ML-r²SCAN+rVV10 with HSE06 band edges gives R-3m Sb2Te3(0001) on R-3m AgScO2(0001) a valence band discontinuity ΔEv (positive if higher in Sb2Te3) of 0.38 eV.

ML-DFT-r2SCAN gives C68B14La11Ta7 glass (remark: a learned potential made the glass) a mass per unit volume of 6.32 g/cm^3.

ML-DFT-HSE06 predicts that Li3TaSe4 in I-42m has a predicted VBM–CBM gap of 3.18 eV.

ML-r²SCAN+rVV10 with HSE06 band edges predicts that HfS2 monolayer contacted by Ir(100) (remark: this method failed a lab check) has an electron barrier height of 0.67 eV.

ML-r²SCAN+rVV10 gives Cs2PtCl6(111) with a rhombohedral Al2O3(0001) overlayer (remark: this method failed a lab check) an interface separation energy of 0.41 J/m^2.

ML-r²SCAN+rVV10 predicts that PtH14C10O4 in P-1, no. 2 has a hole effective mass of 4.5 m_e.

ML-DFT-r2SCAN predicts that Li2Ca2Ta2SO10 in P-1, no. 2 (300 K) has a phonon thermal conductivity of the isotopically pure crystal of 2.78 W/m-K.

ML-r²SCAN+rVV10 with HSE06 band edges gives a RuS2(100)/tetragonal ZrO2(101) heterostructure a valence band discontinuity ΔEv (positive if higher in RuS2) of 2.11 eV.